# Properties predicted by machine learning for real and hypothetical materials

We ran ML-r2SCAN+rVV10 with HSE06 band edges on PbWO4(101) with a Ta(110) overlayer and found that its electron barrier height is 1.3 eV.